Sr2AlInPt3O11 in I41/a, (001) surface, from the bulk band edges by ML-r2SCAN -> ionization potential 5.10 eV
Mg2PtIrAl4 in R-3m, No. 166, neutral iridium vacancy, at the Ir-rich extreme by ML-r2SCAN -> formation energy 3.46 eV